A fitted model's guesses (not simulated directly):

According to ML-r2SCAN, the (0001) surface of BeNi2O3 (space group P-3m1) has a valence band maximum below the vacuum level of 4.73 eV.
According to ML-r²SCAN+rVV10, a film of SrSe (100) [Fm-3m] on RbHoS2 (10-14) [R-3m] (remark: this method failed a lab check) has a work of interfacial separation of 0.62 J m⁻².